These calculated values have been blurred a little, so none is exact.

The short answer is that the approximate HSE06 binding energy (positive if they attract) (between neutral defects) for the vacancy–Al complex (V(O)–Al(La)) in hexagonal La2O3 (P-3m1, No. 164) is -0.41 eV.
Note that the approximate HSE06 metastable transition level below conduction band (+1/0) for C on O's site in hexagonal La2O3 (P-3m1) is about 2.1 eV.
In the case of Si0.75Ge0.25 on (001) Si with Ga substitution for either Ge or Si at the interface (0.84×10¹⁴/cm²) (remark: the alloy is an ordered stand-in), the segregation energy (from the interior of Si0.75Ge0.25) from approximate r2SCAN is about 0.04 eV.
Note that the approximate r2SCAN binding energy (positive if they attract) (La_Al(+2) + Si_Al(+1) → La_Al–Si_Al(+3)) for the Si–La complex (Si(Al)–La(Al)) in alpha-Al2O3 is -0.61 eV.
The entry for N on P's site next to P on In's site in zinc-blende InP (F-43m) records the approximate r2SCAN metastable transition level above valence band (+2/+1) as about 0.45 eV.
If approximate HSE06 is used for Sc on Hf's site next to interstitial H in HfO2 (Pca21), the resulting metastable transition level below conduction band (0/-1) is about 0.8 eV.
For the Ge/AlAs0.375P0.625 heterojunction, strained to Ge (110) (remark: this method failed a lab check: barrier for electrons), approximate HSE06 + SOC gives the electron barrier from the first layer into the second as -0.14 eV.
The approximate HSE06 + SOC prediction for the hole barrier from the first layer into the second of Al0.75Ga0.25As/AlAs on Al0.75Ga0.25As(001) is 0.18 eV.
For Ge on Si's site next to Ge on Si's site in beta-Si3N4 (P63/m), the approximate HSE06 binding energy (positive if they attract) (between neutral defects) is about -0.1 eV.
Entry for the Mg–Ga complex (Mg(Hf)–Ga(Hf)) in ordered Hf0.5Zr0.5O2 (Pc, No. 7, ordered alloy) (remark: the host may rearrange around Ga_Hf–Mg_Hf(+1); the host may rearrange around Mg_Hf(+1); a lower state of Mg_Hf(+1) may be missing): approximate r2SCAN binding energy (positive if they attract) (Ga_Hf(0) + Mg_Hf(+1) → Ga_Hf–Mg_Hf(+1)) = about 0.7 eV.
Approximate r2SCAN (VASP, relaxed) segregation energy from the bulk for S_Ge at the a-Ti0.50Ge0.50/Ge contact (sample 1, plane 1, site 1, neighbours: 1 Ti, 4 Ge): about -2.0 eV.
Next is the Cl interstitial at the interface between Ge and the Si(001) substrate (1.69×10¹⁴/cm²) (remark: another sort of site lies lower), where approximate r2SCAN puts the segregation energy (from the interior of Si) at about -0.09 eV.
Using approximate r2SCAN, we find that the lowest energy found relative to the nearest pair (charge +2, 3.23 Å apart) for Zn on Ga's site next to a vacancy of N in wurtzite GaN (P63mc) is about 0.54 eV.
